A fitted model's guesses for possibly hypothetical materials.

monoclinic CdIn$_4$Sb$_4$Se (space group Cm, #8), (11$\bar{1}$) facet, from the bulk band edges
functional: ML-r2SCAN+rVV10
ionization energy: 4.78 eV

orthorhombic BiAuO$_3$ (space group Pbcm, #57), (110) facet, from the bulk band edges
functional: ML-HSE
ionization energy: 5.87 eV